Rough figures, taken from calculations and perturbed at random

polar orthorhombic HfO2, +2 state of the Pd interstitial | approximate HSE06 | long-range migration barrier (along [0 0 1]) 1.99 eV
WSe2, Cl_Se with a neighbouring V_Se, q = +1, bulk 2H | approximate r2SCAN | migration enthalpy (within the (0 0 1) plane) 3.18 eV